Estimated by a model fitted to DFT

According to estimated r²SCAN+rVV10, the Ti2GaC (0001)/PdCu3 (100) interface has an ideal work of separation (W_sep) of 4.66 J/m^2.

At the estimated r²SCAN+rVV10 level, the Ca (110)/K2PtS2 (011) interface (remark: this method failed a lab check: work of separation) shows an ideal work of separation (W_sep) of 0.58 J/m^2.

At the estimated r²SCAN+rVV10 level, Ce (001)/MgTiO3 (10−14) (ilmenite structure) (remark: this method failed a lab check: a work of adhesion's change between two substrates) shows a separation work of 1.69 J/m^2.

At the estimated r²SCAN+rVV10 level, Pmn21 WTe2(001) on Fm-3m ThSe(100) shows an ideal work of separation (W_sep) of 0.71 J/m^2.

At the estimated r²SCAN+rVV10 level, the NbB2 (0001)/Pt2Ge3 (100) interface shows an ideal work of separation (W_sep) of 3.97 J/m^2.

At the estimated r²SCAN+rVV10 level, the Ti4O5 (101)/Ti5Te4 (100) interface shows an ideal work of separation (W_sep) of 1.33 J/m^2.

According to estimated r²SCAN+rVV10, the MoSi2 (001)/HgIn (11-20) interface has an ideal work of separation (W_sep) of 1.47 J/m^2.

At the estimated r²SCAN+rVV10 level, the BeSe (111)A/SrCuAs (0001) interface shows an ideal work of separation (W_sep) of 0.85 J/m^2.

At the estimated r²SCAN+rVV10 level, P63/m Si3N4(10-10) on Immm Li2PdO2(001) shows an ideal work of separation (W_sep) of 2.69 J/m^2.

According to estimated r²SCAN+rVV10, the Ba2ZrS4 (110)/NaYS2 (0001) interface has an ideal work of separation (W_sep) of 0.3 J/m^2.

At the estimated r²SCAN+rVV10 level, the perovskite CaSnO3 (100)/Si (110) interface shows an ideal work of separation (W_sep) of 2.76 J/m^2.

According to estimated r²SCAN+rVV10, Au (111)/C (111) (diamond structure) (remark: this method failed its lab check) has a separation work of 0.77 J/m^2.

At the estimated r²SCAN+rVV10 level, the Nb (100)/SrSi6N8 (100) interface (remark: this method failed a lab check: work of separation) shows an ideal work of separation (W_sep) of 3.05 J/m^2.

At the estimated r²SCAN+rVV10 level, the Cr2AlC (0001)/Hf3Si2 (100) interface shows an ideal work of separation (W_sep) of 4.27 J/m^2.

At the estimated r²SCAN+rVV10 level, the As (0001)/Mo (111) interface shows an ideal work of separation (W_sep) of 2.87 J/m^2.

At the estimated r²SCAN+rVV10 level, R-3m KHoS2(10-14) on I-42d CuGaTe2(110) shows an ideal work of separation (W_sep) of 0.48 J/m^2.

According to estimated r²SCAN+rVV10, Pt(001) on Ta-ended TaN(0001) (tungsten carbide structure) (remark: this method has passed no lab check, and failed one on pairs that react) has a separation work of 6.88 J/m^2.

At the estimated r²SCAN+rVV10 level, the Fe4N (110)/MoSi2 (101) interface shows an ideal work of separation (W_sep) of 3.76 J/m^2.

According to estimated r²SCAN+rVV10, the LaMg2 (100)/VNi3 (001) interface has an ideal work of separation (W_sep) of 2.95 J/m^2.

At the estimated r²SCAN+rVV10 level, the Cu (100)/hexagonal C (0001) interface shows an ideal work of separation (W_sep) of 0.45 J/m^2.

According to estimated r²SCAN+rVV10, the Ni3Si (100)/TiRe (110) interface has an ideal work of separation (W_sep) of 5.9 J/m^2.

According to estimated r²SCAN+rVV10, Pm-3m RbCaF3(110) on Cmcm BaZnOS(110) has an ideal work of separation (W_sep) of 0.85 J/m^2.

At the estimated r²SCAN+rVV10 level, the Ba4Sb2O (001)/ScAlO3 (100) interface shows an ideal work of separation (W_sep) of 0.68 J/m^2.

According to estimated r²SCAN+rVV10, the Rb2PtS2 (011)/AlGaN2 (010) [wurtzite (10-10)] interface has an ideal work of separation (W_sep) of 0.55 J/m^2.